# ML estimates for possibly hypothetical materials (not calculations)

1. SrZnCr3 [Cmcm, orthorhombic]: ML-r²SCAN predicted band-gap energy 0.00 eV
2. CeO2(111) with a Pb(001) overlayer: ML-r2SCAN+rVV10 (remark: this method failed a lab check) W_sep 0.60 J/m2
3. SrSnO3–BaxSr1−xZrO3 (x = 0.5) heterointerface, coherently strained to (001)-oriented BiInO3: an ML model of a dielectric-dependent hybrid with spin–orbit coupling (remark: this method failed a lab check) Ev(first layer) - Ev(second layer) -0.11 eV
4. amorphous ZrO2 with a Pd3Bi metal gate: ML-r²SCAN (remark: a learned potential made the glass) unrelaxed interfacial separation energy per unit area 0.47 J/m2
5. MgAlCrCd6Pb10S20 [Imma, orthorhombic]: ML-r2SCAN+rVV10 predicted band-gap energy 0.52 eV
6. Sr4V2O9 [P-3c1, trigonal]: ML-r²SCAN (remark: without LO-TO splitting) highest phonon wavenumber at q = 0 (without LO–TO splitting) 751 cm-1
7. Rh5Ir6Cu [Immm, orthorhombic], (105) slab: ML-r²SCAN workfunction 5.25 eV
8. LaScO3(001) with a NiAl(110) overlayer: ML-r2SCAN+rVV10 (remark: this method failed a lab check) W_sep 1.47 J/m2
9. Sr2PN3 [P-1, triclinic]: ML-r²SCAN effective mass of electrons 0.71 m_0
10. a-SiO2/a-HfO2 (oxide layer: 50% Nb + 50% P): ML-r²SCAN (remark: a learned potential made the glass; this method failed a lab check; the HfO2 is largely crystalline) Vt shift -0.383 V
11. Ba5Sr27Ca3Si24 [I-43d, cubic]: ML-r²SCAN plasma frequency 0.87 eV
12. TiAlSi [Cmce, orthorhombic], (210) slab: ML-r²SCAN workfunction 4.23 eV
13. CsCoScSe3 [Cmcm]: ML-r2SCAN+rVV10 effective mass of electrons 2.21 m_0
14. Sc2RuSnC [P4/mmm, tetragonal]: ML-r²SCAN intrinsic resistivity at 300 K 23.5 uOhm cm
15. tetragonal zirconia-type ZrO2(001) with a TiN(001) overlayer: ML-r2SCAN+rVV10 (remark: this method failed a lab check) W_sep 1.19 J/m2
16. SrPt2Al2Ge [P4/mmm, tetragonal]: ML-r²SCAN shear modulus 42.6 GPa
17. Mn2RhAl8 [P3_2, trigonal]: ML-r²SCAN predicted band-gap energy 0.00 eV
18. AlAs–MgS0.8125Se0.125Te0.0625 heterointerface, coherently strained to (110)-oriented GaP: ML-HSE06 with spin–orbit coupling (remark: this method failed a lab check) Ev(first layer) - Ev(second layer) 1.44 eV
19. Ge–Si–Te glass (30 at.% Ge, 43 at.% Si and 27 at.% Te): ML-r²SCAN (remark: a learned potential made the glass) dielectric constant κ (static) 17.9
20. GeSiSe3 [P2_1/c, monoclinic], Si self-interstitial (Si_i): ML-r2SCAN+rVV10 with HSE06 band edges (remark: further charges may be stable) (0/-) defect level above the top of the valence band 1.48 eV
21. CdBi2Se4 [I-4, tetragonal]: ML-HSE06 electronic dielectric constant 10.8
22. Ru in Mo at 600 K: ML-r²SCAN ΔG_seg at grain boundaries -0.95 eV
23. BaLi3La2Ag4S2 [Cmcm]: ML-r²SCAN formation energy from the elements -0.91 eV/atom
24. Imm2 Cu2SnTe3(101) on top of P2_1/m HfSe3(001): ML-r2SCAN+rVV10 (remark: this method failed a lab check) W_sep 0.31 J/m2
25. a-SiO2/a-HfO2 (oxide layer: 75% Mo + 25% Be): ML-r²SCAN (remark: a learned potential made the glass; this method failed a lab check; the HfO2 is largely crystalline) Vt shift -0.121 V
26. Ba3(BO3)As [P63/mmc], La on Ba's site, in the growth that favours it most: ML-r2SCAN with HSE06 band edges (remark: further charges may be stable) defect formation enthalpy with the Fermi energy at midgap -0.08 eV
27. Zr0.63Te0.28P0.09Ox glass: ML-r²SCAN (remark: a learned potential made the glass) dielectric constant κ (static) 18.2
28. Ba2TmAl4GaSi5 [P4mm, tetragonal]: ML-r²SCAN intrinsic resistivity at 300 K 27.6 uOhm cm
29. Sc6UO12 [R-3, rhombohedral]: ML-r²SCAN (remark: without LO-TO splitting) highest phonon wavenumber at q = 0 (without LO–TO splitting) 769 cm-1
30. Nb-Si-Mg-O-N glass (cation ratio Nb:Si:Mg = 45:37:18, N/(N+O) = 0.47): ML-r2SCAN+rVV10 (remark: a learned potential made the glass) density (d) 4.19 g/cm3
31. AlAs [F-43m], Mo on As's site, in the growth that favours it most: ML-r2SCAN with HSE06 band edges (remark: further charges may be stable) defect formation enthalpy with the Fermi energy at midgap 3.05 eV
32. C5A3 (C5A3): ML-r²SCAN mh* 13.2 m_0